Estimated by a model fitted to DFT

We ran ML-estimated r2SCAN+rVV10 on α-Al(111) on NaCl-type NdS(100) and found that its ideal work of separation is 1.23 J m⁻².

We ran ML-estimated r2SCAN+rVV10 on orthorhombic Y3Ge5(011) on hexagonal InN(10-10) (remark: this method failed a lab check: work of separation) and found that its ideal work of separation is 1.98 J m⁻².

We ran ML-estimated r2SCAN+rVV10 on Im-3m Mo(110) on P-3m1 MgAl2C2(10-11) (remark: this method failed a lab check: work of separation) and found that its ideal work of separation is 2.25 J m⁻².

We ran ML-estimated r2SCAN+rVV10 on rhombohedral ZnSnO3(11-20) on monoclinic LaTaO4(001) and found that its ideal work of separation is 1.74 J m⁻².